Hf2O (10-14) surface [R-3m] / ML-DFT-r2SCAN / vacuum work function: 3.51 eV
Ba16Al3Zn4Si9 [Pmm2] / ML-r2SCAN, quasi-harmonic to first order / αV/3 at 300 K (r2SCAN): 15.2 10⁻⁶/K
1L-h-BN on a Tl(10-10) electrode / ML-r2SCAN+rVV10 / work of adhesion W_adh for rigid separation: 0.26 J m⁻²
Tm6Ni2Ga [Immm] / ML-DFT-r2SCAN / incompressibility: 65 GPa
Hg2Mo5O16 [P2/c] / ML-DFT-HSE06 / static εr: 14.8
CoSb2O6 [P-31m], at 300 K / ML-r2SCAN+U / monoisotopic lattice thermal conductivity: 12.5 W/(m K)
a-SiO2/a-HfO2 heterostructure with a ternary oxide interlayer of 75 cation% Pm and 25 cation% Nd / ML-DFT-r2SCAN (remark: a learned potential made the glass; this method failed a lab check; the HfO2 is largely crystalline) / ΔVth: -0.561 V
MoRh4Pt3 [I4/mmm] / ML-DFT-r2SCAN / ΔHf: -0.20 eV/atom